Rough figures, taken from calculations and perturbed at random.

Based on approximate HSE06 + SOC, the valence band discontinuity ΔE_v (positive if higher in the first layer) for the HgxMg1−xSe (x = 0.5)/HgxZn1−xTe (x = 0.25) interface (substrate: ZnTe(001)) is estimated at -0.94 eV.
For a substitutional Bi impurity (Ge or Si site) at the Si0.5Ge0.5-on-Si(001) interface (1.69×10¹⁴ cm⁻²) (remark: the alloy is an ordered stand-in), the dopant segregation energy (interface minus Si bulk) expected from approximate HSE06 is about -0.01 eV.
The table lists the approximate r²SCAN+rVV10 with HSE06 band edges valence band discontinuity ΔE_v (positive if higher in the film) for an I4/mmm Ca4Bi2O(001)/P2/c YTaO4(11-1) junction as 4.82 eV.
Within approximate HSE06 + SOC, the conduction band discontinuity ΔE_c (positive if higher in the second layer) for InAs/GaSb on Al0.125Ga0.875Sb(110) comes to about 0.91 eV.
Question: For Al for Si in plane 2 (site 3, with 1 Ti and 4 Si as neighbours) at a contact of amorphous Ti0.50Si0.50 on Si, sample 7, what is the E_seg relative to the bulk in approximate HSE06 + SOC? Answer: -1.4 eV.
If you need the E_seg relative to the bulk for the B-for-Si substitution in layer 1 of a-Zr0.50Si0.50/Si interface sample 3 (site 2, NN: 1 Zr + 3 Si), approximate r²SCAN (Ansatz, unrelaxed, k points: 4) gives about -0.36 eV.
The upper bound on the 3D migration barrier for diffusion of interstitial ruthenium in rhombohedral yttrium oxyfluoride (R-3m, no. 166, q=+1, unpaired electrons: 1) (remark: The lowest form's or the saddle's largest moves, in the smaller cell and then in HSE06, add up to over 0.8 Å, so HSE06's value is less sure), according to approximate r2SCAN, is about 3.73 eV.
Approximate HSE06 | a vacancy–vacancy defect pair (V_O–V_O) in sinoite (disilicon dinitride oxide) (remark: v_O–v_O(+4) may not be converged) | charge-state transition level (4+/2+) referenced to the VBM | -0.4 eV
Entry for a Σ5(310) Cu grain boundary with S at interstitial site 1 and O at the loose substitutional site: approximate r²SCAN (Ansatz, on a learned potential's structure, mesh ang: 45) segregation energy per point defect = about -0.9 eV.
The value we adopt for the approximate PBE0 charge-state transition level (3+/1+) referenced to the VBM of a vacancy–nitrogen defect pair (V_O–N_O) in ordered Hf0.5Zr0.5O2 (Pc, no. 7, compositionally ordered alloy) (remark: a level of N_O–v_O may be missing) is about 2.02 eV.
